# Machine-learning estimates for known or invented materials

ML-r²SCAN+rVV10 gives amorphous C15Ge13S72 (remark: a learned potential made the glass) a density of 2.34 g/cm³. ML-r2SCAN gives Cu1 K2 P1 [Cmcm] a bulk modulus of 26.1 GPa.